At the ML-r²SCAN with HSE06 band edges level, As-site C in CaMg2As2 (calcium magnesium arsenide) (P-3m1) (remark: further charges may be stable) shows a transition level above valence band (0/-1) of 0.3 eV.
At the ML-r²SCAN+rVV10 level, an orthorhombic NiFe2O4(100) [spinel (110)]/chalcopyrite CuAlTe2(110) junction (remark: this method failed a lab check) shows a work of separation of 1.3 J/m².